Surrogate-model predictions for real and hypothetical materials (not simulated directly):

At the ML-r2SCAN+rVV10 level, Tl2PbNpCl8 (space group P2/m) shows a m_h* of 1.7 m_e. According to ML-r2SCAN+rVV10, monoclinic S₆Sb₃Se₂TbTe (space group P2₁/m, #11) has a m_h* of 0.7 m_e. At the ML-r2SCAN level, CsAsP2O7 (space group C2) shows a m_h* of 5 m_e. At the ML-r2SCAN+rVV10 level, hexagonal gallium(III) sulfide (space group P6₃, #173) shows a m_h* of 1.8 m_e. At the ML-r2SCAN level, rhombohedral GaN₄Y₃ (space group R3̄m, #166) shows a m_h* of 0.9 m_e. At the ML-r2SCAN level, rhombohedral Cs₂F₁₃GaIn₃Rb (space group R3̄m, #166) shows a m_h* of 5 m_e. At the ML-r2SCAN+rVV10 level, monoclinic CaSe₃Si (space group P2₁/c, #14) shows a m_h* of 1.5 m_e. At the ML-r2SCAN+rVV10 level, trigonal C₂H₆O₆P₂Pu (space group P3̄1c, #163) shows a m_h* of 10 m_e.